Machine-learning estimates, not calculations

## 4H-SiC, Ge occupying one C site next to S at a site normally held by Si
ML-estimated HSE06 results
remark: shallow levels aren't counted
depth of the +1/0 level below the CBM: 0.89 eV

## α-Al2O3, complex of Fe on the Al site and a N_O substitution
estimated HSE06 results
remark: shallow levels aren't counted
distance of the +2/+1 level below the conduction band: 6.96 eV

## zircon, ZrSiO4, Ga on Si's site next to Ga on Zr's site
surrogate HSE06 results
remark: shallow levels aren't counted
transition level below conduction band (+1/0): 6.19 eV

## diamond-cubic Ge in Fd-3m, nearest-neighbour configuration of the Li_i defect and As at a site normally held by Ge
ML-HSE06 results
remark: shallow levels aren't counted
energy of the +2/0 transition below the conduction band bottom: 0.19 eV

## silicon, complex of an extra Cl atom between lattice sites and the Pt_Si substitutional defect at nearest-neighbour separation
surrogate HSE06 results
remark: shallow levels aren't counted
energy of the 0/-1 transition below the conduction band bottom: 0.21 eV

## fluorite CeO2, Zn_Ce substitutional defect adjacent to the N-on-O substitution
ML-HSE06 results
remark: shallow levels aren't counted
distance of the +3/+2 level below the conduction band: 1.88 eV

## 2H-AlN, Ti substituting for Al adjacent to the Fe interstitial
ML-estimated HSE06 results
remark: shallow levels aren't counted
depth of the 0/-1 level below the CBM: 0.82 eV

## polar orthorhombic HfO2, complex of Cd on the Hf site and an extra, interstitial Na atom
surrogate HSE06 results
remark: shallow levels aren't counted
-1/-3 thermodynamic level below the CBM: 0.18 eV